Learned estimates of DFT results for known or invented materials (not simulated directly):

* GaNbF6 [P312]: ML-r2SCAN shifted to the HSE06 gap lowest photon energy with direct absorption coefficient α_dir ≥ 10 μm⁻¹ 4.66 eV
* RbCaYF6 [P-31c]: ML-r2SCAN+rVV10 shifted to the HSE06 gap lowest photon energy with direct absorption coefficient α_dir ≥ 10 μm⁻¹ 9.76 eV
* Sr3Cu2O4I2 [I4/mmm, #139]: ML-r2SCAN shifted to the HSE06 gap lowest photon energy with direct absorption coefficient α_dir ≥ 10 μm⁻¹ 2.92 eV
* Cu2Cr2GeS6 [C2/m, #12]: ML-r2SCAN shifted to the HSE06 gap lowest photon energy with direct absorption coefficient α_dir ≥ 10 μm⁻¹ 2.06 eV
* Cs3Rb3Sc2As4O16 [Cmcm, #63]: ML-r2SCAN shifted to the HSE06 gap lowest photon energy with direct absorption coefficient α_dir ≥ 10 μm⁻¹ 6.64 eV
* K8Ac6ZrSc2S18 [Cmm2, #35]: ML-r2SCAN+rVV10 shifted to the HSE06 gap lowest photon energy with direct absorption coefficient α_dir ≥ 10 μm⁻¹ 3.66 eV
* SrGa2Br8 [C2/m, #12]: ML-r2SCAN+U+rVV10 shifted to the HSE06 gap lowest photon energy with direct absorption coefficient α_dir ≥ 10 μm⁻¹ 5.06 eV
* MnCrSbF6 [C2/c]: ML-r2SCAN+U shifted to the HSE06 gap lowest photon energy with direct absorption coefficient α_dir ≥ 10 μm⁻¹ 3.77 eV
* BaSe2S5 [C2/c, #15]: ML-r2SCAN+rVV10 shifted to the HSE06 gap lowest photon energy with direct absorption coefficient α_dir ≥ 10 μm⁻¹ 2.50 eV
* Zn3HfS2Cl6 [P21/c, #14]: ML-r2SCAN+rVV10 shifted to the HSE06 gap lowest photon energy with direct absorption coefficient α_dir ≥ 10 μm⁻¹ 4.77 eV
* Rb4CaNp3O12 [Im-3m, #229]: ML-r2SCAN shifted to the HSE06 gap lowest photon energy with direct absorption coefficient α_dir ≥ 10 μm⁻¹ 4.24 eV
* Bi2OS2 [P4/nmm]: ML-r2SCAN+rVV10 shifted to the HSE06 gap lowest photon energy with direct absorption coefficient α_dir ≥ 10 μm⁻¹ 1.82 eV
* Rb2YNpO4 [P2/m]: ML-r2SCAN+rVV10 shifted to the HSE06 gap lowest photon energy with direct absorption coefficient α_dir ≥ 10 μm⁻¹ 2.61 eV
* C12H16CoN2O6 [C2/c, #15]: ML-r2SCAN+rVV10 shifted to the HSE06 gap lowest photon energy with direct absorption coefficient α_dir ≥ 10 μm⁻¹ 5.70 eV
* KSc5Se8 [C2/m]: ML-r2SCAN+rVV10 shifted to the HSE06 gap lowest photon energy with direct absorption coefficient α_dir ≥ 10 μm⁻¹ 2.64 eV
* C9H12S2O6 [Fmmm, #69]: ML-r2SCAN+rVV10 shifted to the HSE06 gap lowest photon energy with direct absorption coefficient α_dir ≥ 10 μm⁻¹ 4.37 eV
* RbCdAlF6 [Imma]: ML-r2SCAN shifted to the HSE06 gap lowest photon energy with direct absorption coefficient α_dir ≥ 10 μm⁻¹ 8.52 eV
* HgInGaS4 [I-4]: ML-r2SCAN shifted to the HSE06 gap with spin–orbit coupling lowest photon energy with direct absorption coefficient α_dir ≥ 10 μm⁻¹ 3.18 eV
* SrLaVO5 [P-1, #2]: ML-r2SCAN shifted to the HSE06 gap lowest photon energy with direct absorption coefficient α_dir ≥ 10 μm⁻¹ 5.18 eV
* Sr3CoAlO6 [R-3c, #167]: ML-r2SCAN+U shifted to the HSE06 gap lowest photon energy with direct absorption coefficient α_dir ≥ 10 μm⁻¹ 4.96 eV
* KMg2Zn2As2P [R-3m, #166]: ML-r2SCAN shifted to the HSE06 gap lowest photon energy with direct absorption coefficient α_dir ≥ 10 μm⁻¹ 2.68 eV
* KNb3F8 [P1, #1]: ML-r2SCAN+rVV10 shifted to the HSE06 gap lowest photon energy with direct absorption coefficient α_dir ≥ 10 μm⁻¹ 2.15 eV
* Cr2Ga2NiBr4F4 [P-1]: ML-r2SCAN+U shifted to the HSE06 gap lowest photon energy with direct absorption coefficient α_dir ≥ 10 μm⁻¹ 3.28 eV
* C2H10N2O6Ag2Zn2 [P21/c, #14]: ML-r2SCAN+rVV10 shifted to the HSE06 gap lowest photon energy with direct absorption coefficient α_dir ≥ 10 μm⁻¹ 5.15 eV